Estimated by a model fitted to DFT

According to ML-estimated HSE06, a Ga atom occupying a B site next to Si at a B site in BN (F-43m) has a fixed-charge binding energy for Ga_B(0) + Si_B(+1) → Ga_B–Si_B(+1) of -0.09 eV.